# Surrogate-model predictions for real and hypothetical materials (not first-principles results)

Calculations on Zn4AgAlC2 (space group #187) with ML-r²SCAN yield a reflectance at 550 nm of 53 %.
Calculations on La5Ti5Mo6IrPd3 (space group #5) with ML-r²SCAN yield a maximum plasma frequency of 2.5 eV.
Calculations on LiV3O8 (space group Cm) with ML-r²SCAN yield a highest longitudinal piezoelectric coefficient g of 129 mV m/N.
With ML-r²SCAN, we obtain for LaAlTeO6 (space group #163) a bulk/shear modulus ratio of 2.3.
With ML-r²SCAN, we obtain for LaRu2Ni (space group #123) a ρλ product along the best axis of 9 ×10⁻¹⁶ Ω m².
Calculations on Co2NiAg (space group #123) with ML-r²SCAN yield an absolute value of the spin polarization at EF of 57 %.
With ML-r²SCAN, we obtain for Mg2VGa3N6 (space group #31) a predicted minimum direct band gap of 2.6 eV.
Calculations on Ga2SeS2 (space group #109) with ML-r2SCAN + spin-orbit coupling yield a CB spin splitting of 0 meV.
Calculations on Pt2ZnAl (space group #4) with ML-r²SCAN yield a maximum plasma frequency of 5.4 eV.
With ML-r²SCAN, we obtain for Pt7CdGe2 (space group #139) an Im ε_inter at ħω = 2 eV of 23.
With ML-r2SCAN with HSE06 band edges, we obtain for a chromium-on-gallium substitution (Cr_Ga) in ordered Ga0.5Sc0.5N (space group #156) (remark: further charges may be stable) a (+1/0) donor level below the conduction band of 1.5 eV.
Calculations on RbY3F10 (space group #225) with ML-r²SCAN yield a maximum phonon gap of 25 1/cm.
Calculations on LaNiGa6 (space group #123) with ML-r²SCAN yield a C44 of 49 GPa.
With ML-r²SCAN, we obtain for AlSc4N3 (space group #194) an Im ε_inter at ħω = 1.5 eV of 11.
Calculations on RuPd7Pt4 (space group #164) with ML-r²SCAN yield an electronic DOS at the Fermi energy of 1.5 per eV per atom.
Calculations on Ir9GaSc2 (space group #123) with ML-r²SCAN yield an avg. Im ε_inter for λ from 800 to 2500 nm of 60.